Values estimated by a neural network for possibly hypothetical materials.

Crystal  Functional  Remark  Electron barrier [eV]
a-Zr₀.₉Sn₀.₁O₂/In₂AsP stack  ML-r2SCAN with hybrid band edges  a learned potential made the glass; this method failed a lab check  2.2
a-Zr₀.₈Sr₀.₂O₁.₈/GaN stack  ML-r2SCAN with hybrid band edges  a learned potential made the glass; this method failed a lab check  1.6
amorphous TaYO4 on 4H-SiC  ML-r2SCAN with hybrid band edges  a learned potential made the glass; this method failed a lab check  0.3
a-B₀.₇P₀.₃O₁.₈/GaN stack  ML-r2SCAN with hybrid band edges  a learned potential made the glass; this method failed a lab check  4.8
a-La₀.₇Ba₀.₃O₁.₁₆N₀.₁₃/GaAs stack  ML-r2SCAN with hybrid band edges  a learned potential made the glass; this method failed a lab check  1.1
a-Si₀.₇Sn₀.₃O₁.₇/GaN stack  ML-r2SCAN with hybrid band edges  a learned potential made the glass; this method failed a lab check  1.3
a-SnBeO₃/InGaAs₂ stack  ML-r2SCAN with hybrid band edges  a learned potential made the glass; this method failed a lab check  0.6
a-Zr₀.₈Zn₀.₂O₁.₈/4H-SiC stack  ML-r2SCAN with hybrid band edges  a learned potential made the glass; this method failed a lab check  0.3
a-Sc₀.₆Ca₀.₄O₁.₃/monolayer WSe₂ stack  ML-r2SCAN with hybrid band edges  a learned potential made the glass; this method failed a lab check  2.7
a-Ca₀.₈Si₀.₂O₁.₂/Si stack  ML-r2SCAN with hybrid band edges  a learned potential made the glass; this method failed a lab check  1.6
a-Hf₀.₇B₀.₃O₁.₅₉N₀.₁₈/SiGe₃ stack  ML-r2SCAN with hybrid band edges  a learned potential made the glass; this method failed a lab check  2.3
a-Sr₀.₇Y₀.₃O₁.₅₉N₀.₁₈/GaN stack  ML-r2SCAN with hybrid band edges  a learned potential made the glass; this method failed a lab check  1.2
amorphous SiZrO4 on Si3Ge  ML-r2SCAN with hybrid band edges  a learned potential made the glass; this method failed a lab check  2.1
a-Y₀.₇Al₀.₃O₁.₅/GaN stack  ML-r2SCAN with hybrid band edges  a learned potential made the glass; this method failed a lab check  1.7
a-Cd₀.₈Ti₀.₂O₁.₂/4H-SiC stack  ML-r2SCAN with hybrid band edges  a learned potential made the glass; this method failed a lab check  -1.8
amorphous Ba0.7Si0.3O0.95N0.24 on 4H-SiC  ML-r2SCAN with hybrid band edges  a learned potential made the glass; this method failed a lab check  0.2
a-Al₀.₉B₀.₁O₁.₅/GaSb stack  ML-r2SCAN with hybrid band edges  a learned potential made the glass; this method failed a lab check  2.5
a-Ba₀.₆Zr₀.₄O₁.₄/4H-SiC stack  ML-r2SCAN with hybrid band edges  a learned potential made the glass; this method failed a lab check  0.1
a-Si₀.₈Sc₀.₂O₁.₆₃N₀.₁₈/InP stack  ML-r2SCAN with hybrid band edges  a learned potential made the glass; this method failed a lab check  3.9
a-Ta₀.₈Ge₀.₂O₂.₄/Si stack  ML-r2SCAN with hybrid band edges  a learned potential made the glass; this method failed a lab check  0.8
a-Hf₀.₇P₀.₃O₂.₁₅/4H-SiC stack  ML-r2SCAN with hybrid band edges  a learned potential made the glass; this method failed a lab check  1.8
a-HfTiO₄/InGaAs₂ stack  ML-r2SCAN with hybrid band edges  a learned potential made the glass; this method failed a lab check  1.9
a-Si₀.₇Ta₀.₃O₂.₁₅/monolayer MoS₂ stack  ML-r2SCAN with hybrid band edges  a learned potential made the glass; this method failed a lab check  1.8
amorphous La0.8Y0.2O1.5 on InP  ML-r2SCAN with hybrid band edges  a learned potential made the glass; this method failed a lab check  2.5
amorphous SrGeO3 on GaN  ML-r2SCAN with hybrid band edges  a learned potential made the glass; this method failed a lab check  1.3
a-Si₀.₈Dy₀.₂O₁.₉/InGaAs₂ stack  ML-r2SCAN with hybrid band edges  a learned potential made the glass; this method failed a lab check; 4f levels left out  4.2
a-AlO₀.₃₃N₀.₇₈/monolayer MoSe₂ stack  ML-r2SCAN with hybrid band edges  a learned potential made the glass; this method failed a lab check  1.2
a-Al₀.₉Sr₀.₁O₁.₄₅/monolayer WS₂ stack  ML-r2SCAN with hybrid band edges  a learned potential made the glass; this method failed a lab check  2.2
amorphous Hf0.6Tm0.4O1.8 on 4H-SiC  ML-r2SCAN with hybrid band edges  a learned potential made the glass; this method failed a lab check; 4f levels left out  0.6
a-Hf₀.₆Zr₀.₄O₂/AlGaAs₂ stack  ML-r2SCAN with hybrid band edges  a learned potential made the glass; this method failed a lab check  1.1
a-SiO₂/Ga₂AsSb stack  ML-r2SCAN with hybrid band edges  a learned potential made the glass; this method failed a lab check  4.1
a-Si₀.₈Al₀.₂O₁.₃₈N₀.₃₅/Si stack  ML-r2SCAN with hybrid band edges  a learned potential made the glass; this method failed a lab check  2.4